Predictions of a model fitted to DFT for possibly hypothetical materials.

ML-r2SCAN+rVV10 run on Na3BiTe4 [C2/m], neutral Bi vacancy, Bi-rich finished: formation energy = 2.05 eV
ML-r2SCAN+rVV10 with HSE06 band edges run on monolayer ZrSe2 on Ti(10-10) (remark: this method failed a lab check) finished: electron barrier = 0.48 eV
ML-r2SCAN+rVV10 run on a-Ta23.7Ga3.3Si3O70.1 (remark: a learned potential made the glass) finished: Young's modulus = 86 GPa
ML-r²SCAN run on fcc platinum, single silicon impurity atom finished: heat of solution from its element = -1.40 eV
ML-r2SCAN+rVV10 run on tetragonal AsLi2Mg2Sb [I-42d] finished: formation energy = -0.74 eV per atom
ML-HSE06 with spin–orbit coupling run on Ga0.5625In0.4375As/In0.25Al0.75As0.5625Sb0.4375 heterostructure, coherently strained to (001)-oriented In0.5Al0.5As (remark: this method failed a lab check) finished: electron barrier from the first layer into the second = 0.95 eV
an ML model of the study of adsorption in HSE06+D4 (starting from r2SCAN's structures) run on MgMnV(BO3)2 [P2/m], (101) surface finished: adsorption energy of F by HSE06+D4 = -1.37 eV
ML-r²SCAN run on tetragonal PdSb2SrZn [P4/nmm] finished: plasma frequency = 3.96 eV
ML-r²SCAN run on (010)-oriented orthorhombic CoFe2 surface [Cmcm] finished: work function = 4.87 eV
ML-r²SCAN run on tetragonal Al4LiNa3Te8 [P-4] finished: electron effective mass = 0.40 electron masses
ML-r²SCAN run on (30-31)-oriented hexagonal Ag2Au3Ba surface [P6/mmm] finished: surface energy = 0.75 J/m²
ML-r²SCAN run on (221)-oriented cubic BiNi4Sb3 surface [P-43m] finished: surface energy = 0.78 J/m²